Estimates, from a fitted model

Each compound, then its ML-estimated θ_D [K]
molybdenum silicide MoSi3 720
Al4As2MgS12 290
intermetallic Ce2Ag0.89Ti2.11 190
Ba2Cu3As2O2 250
Dy2MnC4 420
ZrAg2Sn 220
V2Te2.02Ga18.18 250
FeSb 320
ZnNiHfVZr 300
CaCu1.86P1.3As0.7 310
rubidium copper trifluoride (RbCuF3) 300
aluminum zinc antimonide AlZn2Sb2 (P-3m1) 230
ErRuSSeO 240
intermetallic Ta0.9Au0.1 250
Ru0.75Fe0.25 490
K3O3Si 350